Estimates, from a fitted model

Columns: ML-estimated Poisson coefficient; ML-estimated thermal conductivity [W/(cm K)]
iron(III) iodide (space group P63/mcm) | 0.27 0.0100
Mn3Al2Ru3O12 (manganese aluminum ruthenium oxide) | 0.32 0.0435
Na8Sn2Ge3O9 | 0.26 0.0177
IrSeTi2 | 0.31 0.058
TiVMo | 0.36 0.238
MgCr3S4 (magnesium chromium sulfide) | 0.28 0.0265
Yb5C3 (ytterbium carbide) | 0.27 0.0419
Mg2.99Ag0.01Sb2 (magnesium silver antimonide) | 0.33 0.0164
Mo5Si1.47P1.53 (space group I4/mcm) | 0.31 0.138
YNi3Al2 | 0.26 0.406
Ca4O3C5 | 0.32 0.079
Cu2Ga0.04Ge0.96Se3 | 0.27 0.0161
Fe2PtO4 (iron platinum oxide) | 0.34 0.074
K0.8Rb0.2F (potassium rubidium fluoride) (space group Fm-3m) | 0.27 0.0266
LaFe4As9Sn3 | 0.21 0.0199
Ge0.76Sn0.24 | 0.23 0.083
Nb-Ni-Co-Mo compound Nb0.279Ni0.0995Co1.8896Mo0.732 (space group Fd-3m) | 0.30 0.140
Co2B2Ir (space group Cmmm) | 0.32 0.170
Ti2Al0.6Ga0.4C | 0.19 0.338
Gd2Ga2PbO7 (gadolinium gallium lead oxide) (space group I4/mmm) | 0.29 0.0203
Ag-Cu compound Ag0.9Cu0.1 | 0.36 3.37
RbTbBr4 (rubidium terbium bromide) | 0.30 0.0065
Nb-Mo compound Nb0.32Mo0.68 | 0.36 0.67
GaGeFe2 (space group Fm-3m) | 0.29 0.138
LaAs2Fe | 0.26 0.0288
Ba3La6Ge2O16 | 0.30 0.0159
Mn4CGeN4 | 0.29 0.061
Co2O (cobalt oxide) | 0.36 0.186
Ta-Ti compound TaTi2 (space group Fd-3m) | 0.39 0.128
Mg-Al compound MgAl | 0.31 1.24
SnGe3Se4 | 0.27 0.0084
Si0.9As0.1C1.017B0.015 | 0.17 0.92